Estimates, from a fitted model

For each compound: ML-estimated lattice constant a [ångströms]; ML-estimated thermal conductivity [W/(m K)]; ML-estimated shear modulus [GPa]
tetragonal magnesium germanium arsenide (MgGeAs2) (space group I-42d, No. 122) = 5.968 8.3 27.4
tetragonal TbGe2Pt2 (space group I4/mmm, No. 139) = 4.284 15.3 29.3
hexagonal Na3Ca3Sb4Ga (space group P63mc, No. 186) = 9.63 1.19 18.0
MoSn3 (space group P-6m2) = 7.44 7.1 46.3
BaCdInFeO5 (space group P4mm) = 3.937 3.19 51
KAs3O2BrH2 (space group P-421m) = 8.76 1.09 9.8
Rh3S2F4 (space group I4/mmm) = 4.911 5.8 33.1
cubic Cs2ReI6 (space group Fm-3m, No. 225) = 11.38 0.56 6.0
Ga2Sn3Ge4S14 (space group P321) = 8.27 1.08 17.0
tetragonal SnSeO (space group P4/nmm, No. 129) = 3.943 5.1 31.6
FeTe6O13 (space group R-3) = 9.77 1.67 27.0
cubic H3GaN (space group Pm-3m, No. 221) = 5.098 5.3 11.6
tetragonal Ce0.97Zr0.03Co1.91Sb2 (space group I4/mmm, No. 139) = 4.658 2.98 53
hexagonal CeHgIr (space group P-62m, No. 189) = 7.44 5.7 30.6
hexagonal Ti2AlC0.4N0.6 (space group P63/mmc, No. 194) = 3.043 29.6 122
cubic TaRuLa (space group F-43m, No. 216) = 8.16 9.3 31.0
RbNb6SnCl18 (space group P-31c) = 10.11 1.41 14.4
SrIr4Sb12 (space group Im-3) = 9.42 2.73 51
tetragonal YSi2Ag2 (space group I4/mmm, No. 139) = 4.126 43.4 54
TbTiP (space group I4/mmm) = 3.880 9.5 57
RbPt7 (space group R-3m) = 6.34 24.4 69
MgGaHN2 (space group I4/mmm) = 3.791 12.5 42.2
LiFeCaP2O11 (space group P6122) = 7.99 2.77 28.2
cubic Cu0.06Zn0.94Cr2Se4 (space group Fd-3m, No. 227) = 10.75 2.85 32.9